Properties predicted by machine learning for materials that may not exist (not first-principles results)

Q: What does ML-r²SCAN give for Ag₄AuClZn₈ (P4/nmm, tetragonal)?
A: The states at the Fermi level is 0.238 per eV per atom.

Q: What does ML-r²SCAN give for BaYIr2P2 (P-3m1)?
A: The interband ε2 (3 eV) is 6.77.

Q: What does ML-r²SCAN give for AuHf₄Ru₃ (Pmmm, orthorhombic)?
A: The states at Fermi level with spin-orbit coupling is 0.510 per eV per atom.

Task: estimate the ML-r2SCAN+rVV10 shifted to the HSE06 gap result for As₄CdGa₂Ge (I4̄2m, tetragonal).
Answer: onset of direct absorption at 10 per μm 2.09 eV

Q: What does ML-r²SCAN give for CuV2C2 (P-3m1)?
A: The cohesive energy is 5.91 eV/atom.

Task: estimate the ML-r2SCAN+rVV10 shifted to the HSE06 gap result for K₃S₈TiY₃ (R3̄m, rhombohedral).
Answer: direct absorption at 589 nm 0.0 per μm

Task: estimate the ML-r²SCAN result for CoNi₆W₂ (C2/m, monoclinic) (remark: probably metallic, and in good metals electrons carry most of the heat).
Answer: minimum lattice thermal conductivity 1.26 W/(m K)

Q: What does ML-r²SCAN give for ZrCoB4 (Cm)?
A: The elastic constant (C33) is 496 GPa.

Task: estimate the ML-r²SCAN result for IPt₅Zn (P1̄, triclinic).
Answer: resistivity times mean free path along best axis 14.8 ×10⁻¹⁶ Ω m²

Q: What does ML-r²SCAN give for AuSeSr (Pnma, orthorhombic)?
A: The states at Fermi level is 0.174 per eV per atom.

Q: What does ML-r²SCAN give for ordered CeGe₀.₅Si₁.₅ (Imm2, orthorhombic)?
A: The unscreened plasma energy of free electrons is 3.60 eV.

Task: estimate the ML-r²SCAN result for Y8Si2Te5 (Cmmm).
Answer: universal anisotropy index 0.70